Formula	Space group	System	Theory	Remark	Result
Na2MnF4	P-3m1	-	ML-r²SCAN shifted to the HSE06 gap	-	absorption coefficient at 589 nm from direct transitions 0.0 per μm
GaFe6Ge6	P6/mmm	-	ML-r2SCAN meta-GGA	-	absolute DOS spin polarization at E_F 0.3 %
Ga3AlSb4	P-43m	Sr_Ga, in the growth that favours it most	ML-r²SCAN+rVV10 with HSE06 band edges	further charges may be stable	E_f(q = -1, E_F = E_VBM) 2.89 eV
Na2NbIO7	Imma	-	ML-r²SCAN+D4	-	elastic modulus 196 GPa
Sr2TmNbO6	Imm2	-	ML-r2SCAN meta-GGA	-	single-crystal elastic constant C33 267 GPa
BaCaTi2O6	Amm2	-	ML-HSE06 hybrid DFT	-	total magnetic moment per atom 0.000 μB/atom
CdBeSe2	P-4m2	-	ML-r2SCAN meta-GGA	-	conduction-band effective mass along c 0.209 m₀
CaLaRh2Al	Imm2	-	ML-r2SCAN meta-GGA	-	ε″(633 nm) 14.6
Sr2Al2RuO7	P21	-	ML-r2SCAN meta-GGA	-	maximum ω_LO(Γ) 897 cm-1
SnGeBi2F14	Cm	-	ML-r²SCAN shifted to the HSE06 gap	-	photon energy at which the direct absorption coefficient reaches 1 μm⁻¹ 6.16 eV
RbKOs2O8	P-3m1	-	ML-r2SCAN meta-GGA	-	separation between the lowest conduction band and the next one of the same spin 0.02 eV
Mn2CoPt	I4/mmm	-	ML-r2SCAN meta-GGA	-	highest spin moment in any atom-centred sphere 3.75 μB
TiRh3Ga2	Imma	-	ML-r2SCAN meta-GGA	-	single-crystal elastic constant C44 92.2 GPa
BiRhSe	P213	O_Se, in the growth that favours it most	ML-r²SCAN with HSE06 band edges	further charges may be stable	E_f(q = +1, E_F = E_VBM) 1.81 eV
OsSi(110) [P213]/K3AuO(110) [Pm-3m] stack	-	-	ML-r²SCAN+rVV10 with HSE06 band edges	-	conduction band lineup (OsSi measured from K3AuO) 0.00 eV
FrCrPb2Cl8	P-3	-	ML-r²SCAN+U+rVV10 shifted to the HSE06 gap	-	Abbe number 21.5